Task: estimate the ML-r2SCAN+rVV10 with HSE06 band edges result for NaI(110) [Fm3̄m] covered by Ni₂Si(101) [Pnma], lattice match 4 (remark: this method failed a lab check).
Answer: electron barrier 1.91 eV

Q: What does ML-r2SCAN+rVV10 give for a-Ga₁₆Se₆₂Te₂₂ (remark: a learned potential made the glass)?
A: The Young's modulus is 19.7 GPa.

Task: estimate the ML-DFT-r2SCAN result for a neutral vacancy on the lithium sublattice (V_Li) in LiCu₂O₃ [Cc] (lithium-rich environment).
Answer: formation energy 4.30 eV

Task: estimate the ML-DFT-HSE06 result for Ag4Te3Si [Pmn21].
Answer: predicted band gap 1.03 eV